ML-DFT (r2SCAN) gives a-Ge0.66Nb0.21Ti0.13O2.1 (remark: a learned potential made the glass) a static dielectric constant of 8.9. ML-DFT (r2SCAN) predicts that a-Sc0.83Zn0.11Si0.06O1.48 (remark: a learned potential made the glass) has a static dielectric constant of 18.5. ML-DFT (r2SCAN) predicts that a-Zr0.61Ti0.21Si0.18Ox (remark: a learned potential made the glass) has a static dielectric constant of 19.2. ML-DFT (r2SCAN) gives amorphous Mg0.86Si0.1Ti0.04Ox (remark: a learned potential made the glass) a static dielectric constant of 10.0. ML-DFT (r2SCAN) predicts that amorphous Sn46Fe25In16Ti13 oxide (remark: a learned potential made the glass) has a static dielectric constant of 16.0. ML-DFT (r2SCAN) predicts that a-Al0.43Nb0.29La0.28O1.79 (remark: a learned potential made the glass) has a static dielectric constant of 17.2. ML-DFT (r2SCAN) gives amorphous In55Ga33Ti12 oxide (remark: a learned potential made the glass) a static dielectric constant of 15.8. ML-DFT (r2SCAN) predicts that amorphous Sb41Zn32Ga27 oxide (remark: a learned potential made the glass) has a static dielectric constant of 13.7. ML-DFT (r2SCAN) gives amorphous Fe64Ca36 oxide (remark: a learned potential made the glass) a static dielectric constant of 13.6. ML-DFT (r2SCAN) predicts that a-Sn0.51Si0.24B0.21In0.04O1.88 (remark: a learned potential made the glass) has a static dielectric constant of 9.4. ML-DFT (r2SCAN) gives amorphous Ge44Si21Se19Te16 (remark: a learned potential made the glass) a static dielectric constant of 17.9. ML-DFT (r2SCAN) gives amorphous Hf51Ca20Si16B13 oxide (remark: a learned potential made the glass) a static dielectric constant of 12.8. ML-DFT (r2SCAN) gives a-Se0.68Al0.17Ge0.15 (remark: a learned potential made the glass) a static dielectric constant of 8.6. ML-DFT (r2SCAN) predicts that a-Ge0.77B0.23O1.89 (remark: a learned potential made the glass) has a static dielectric constant of 5.17. ML-DFT (r2SCAN) gives a-Se0.6P0.23Te0.17 (remark: a learned potential made the glass) a static dielectric constant of 13.8. ML-DFT (r2SCAN) gives a-Ti0.86Zn0.14O1.86 (remark: a learned potential made the glass) a static dielectric constant of 30.2.